Estimated by a model fitted to DFT

With ML-HSE06, we obtain for the Pd_Si-Cr_i complex in diamond cubic Si [Fd-3m] (remark: shallow levels aren't counted) a thermodynamic +1/0 level above the valence band of 0.36 eV.
With ML-predicted HSE06, we obtain for Be in place of one B atom paired with La in place of one B atom in cubic BN (remark: shallow levels aren't counted) a transition level above valence band (0/-1) of 1.86 eV.